Predictions of a model fitted to DFT for possibly hypothetical materials (not simulated directly)

SrTiO3/Ba0.5Pb0.5Hf0.75Ge0.25O3 on PbHfO3(001) | an ML model of a dielectric-dependent hybrid with spin–orbit coupling (remark: this method failed a lab check) | conduction band offset Ec(second layer) − Ec(first layer): 1.34 eV
β-Al1.25Ga0.75O3/β-Al1.25In0.5Ga0.25O3 on β-Al1.25In0.25Ga0.5O3(−201) | an ML model of a dielectric-dependent hybrid with spin–orbit coupling (remark: this method failed a lab check) | conduction band offset Ec(second layer) − Ec(first layer): -0.47 eV
PbTi0.25Zr0.75O3/BiScO3 heterojunction, strained to Ba0.5Pb0.5SnO3 (001) | an ML model of a dielectric-dependent hybrid with spin–orbit coupling (remark: this method failed a lab check) | conduction band offset Ec(second layer) − Ec(first layer): 0.06 eV
β-Al0.5In0.5GaO3/β-Al0.25Ga1.75O3 on β-Al0.5Ga1.5O3(−201) | an ML model of a dielectric-dependent hybrid with spin–orbit coupling (remark: this method failed a lab check) | conduction band offset Ec(second layer) − Ec(first layer): 0.15 eV
β-Al0.25In0.25Ga1.5O3/β-AlGa0.75In0.25O3 heterojunction, strained to β-AlGaO3 (010) | an ML model of a dielectric-dependent hybrid with spin–orbit coupling (remark: this method failed a lab check) | conduction band offset Ec(second layer) − Ec(first layer): 0.67 eV
La0.5Y0.5Ga0.5Lu0.5O3/CaHfO3 on Ca0.5Pb0.5Zr0.5Ge0.5O3(001) | an ML model of a dielectric-dependent hybrid with spin–orbit coupling (remark: this method failed a lab check) | conduction band offset Ec(second layer) − Ec(first layer): -0.56 eV
BiGaO3/SrHfO3 heterojunction, strained to SrTiO3 (001) | an ML model of a dielectric-dependent hybrid with spin–orbit coupling (remark: this method failed a lab check) | conduction band offset Ec(second layer) − Ec(first layer): 1.91 eV
SrSn0.5Ti0.5O3/Sr0.5Pb0.5Hf0.5Ti0.5O3 on SrTiO3(001) | an ML model of a dielectric-dependent hybrid with spin–orbit coupling (remark: this method failed a lab check) | conduction band offset Ec(second layer) − Ec(first layer): -0.68 eV
CaTiO3/PbTiO3 heterojunction, strained to CaZr0.5Ge0.5O3 (001) | an ML model of a dielectric-dependent hybrid with spin–orbit coupling (remark: this method failed a lab check) | conduction band offset Ec(second layer) − Ec(first layer): -0.29 eV
Sr0.5Ba0.5TiO3/Pb0.5Sr0.5ZrO3 heterojunction, strained to NdGaO3 (001) | an ML model of a dielectric-dependent hybrid with spin–orbit coupling (remark: this method failed a lab check) | conduction band offset Ec(second layer) − Ec(first layer): 1.43 eV
β-In0.25Ga1.75O3/β-Al0.5In0.5GaO3 on β-Ga2O3(−201) | an ML model of a dielectric-dependent hybrid with spin–orbit coupling (remark: this method failed a lab check) | conduction band offset Ec(second layer) − Ec(first layer): 0.14 eV
Ba0.5Sr0.5HfO3/BaHf0.75Sn0.25O3 on LaInO3(001) | an ML model of a dielectric-dependent hybrid with spin–orbit coupling (remark: this method failed a lab check) | conduction band offset Ec(second layer) − Ec(first layer): 0.24 eV
PbTi0.5Sn0.5O3/SrSnO3 heterojunction, strained to KTaO3 (001) | an ML model of a dielectric-dependent hybrid with spin–orbit coupling (remark: this method failed a lab check) | conduction band offset Ec(second layer) − Ec(first layer): -0.07 eV
PbTi0.75Sn0.25O3/Y0.5La0.5ScO3 heterojunction, strained to KTaO3 (001) | an ML model of a dielectric-dependent hybrid with spin–orbit coupling (remark: this method failed a lab check) | conduction band offset Ec(second layer) − Ec(first layer): 2.87 eV
SrSnO3/La0.5Bi0.5ScO3 on SrHfO3(001) | an ML model of a dielectric-dependent hybrid with spin–orbit coupling (remark: this method failed a lab check) | conduction band offset Ec(second layer) − Ec(first layer): 1.04 eV
KNb0.5Ta0.5O3/Y0.5La0.5ScO3 heterojunction, strained to PrScO3 (001) | an ML model of a dielectric-dependent hybrid with spin–orbit coupling (remark: this method failed a lab check) | conduction band offset Ec(second layer) − Ec(first layer): 2.92 eV
β-Al0.75In0.25GaO3/β-Al1.5Ga0.5O3 on β-Al0.25Ga1.75O3(−201) | an ML model of a dielectric-dependent hybrid with spin–orbit coupling (remark: this method failed a lab check) | conduction band offset Ec(second layer) − Ec(first layer): 0.70 eV
Sr0.5Ba0.5TiO3/AgNb0.5Ta0.5O3 heterojunction, strained to K0.5Ag0.5TaO3 (001) | an ML model of a dielectric-dependent hybrid with spin–orbit coupling (remark: this method failed a lab check) | conduction band offset Ec(second layer) − Ec(first layer): -0.18 eV
Pb0.5Ba0.5TiO3/K0.5Ag0.5Nb0.75Sb0.25O3 heterojunction, strained to Ba0.5Sr0.5ZrO3 (001) | an ML model of a dielectric-dependent hybrid with spin–orbit coupling (remark: this method failed a lab check) | conduction band offset Ec(second layer) − Ec(first layer): -0.26 eV
BiGaO3/Y0.5Bi0.5Al0.25Sc0.75O3 heterojunction, strained to Ba0.5Sr0.5TiO3 (001) | an ML model of a dielectric-dependent hybrid with spin–orbit coupling (remark: this method failed a lab check) | conduction band offset Ec(second layer) − Ec(first layer): 1.03 eV
β-Al1.25In0.25Ga0.5O3/β-Al0.5Ga1.5O3 on β-Al0.75Ga1.25O3(001) | an ML model of a dielectric-dependent hybrid with spin–orbit coupling (remark: this method failed a lab check) | conduction band offset Ec(second layer) − Ec(first layer): -0.24 eV
β-Ga2O3/β-Ga1.5In0.5O3 heterojunction, strained to β-Ga2O3 (001) | an ML model of a dielectric-dependent hybrid with spin–orbit coupling (remark: this method failed a lab check) | conduction band offset Ec(second layer) − Ec(first layer): -0.34 eV
KSb0.25Ta0.75O3/Pb0.5Sr0.5SnO3 heterojunction, strained to PbSnO3 (001) | an ML model of a dielectric-dependent hybrid with spin–orbit coupling (remark: this method failed a lab check) | conduction band offset Ec(second layer) − Ec(first layer): -0.02 eV
β-In0.25Al0.75GaO3/β-Ga1.5Al0.5O3 heterojunction, strained to β-Al0.25Ga1.75O3 (010) | an ML model of a dielectric-dependent hybrid with spin–orbit coupling (remark: this method failed a lab check) | conduction band offset Ec(second layer) − Ec(first layer): -0.02 eV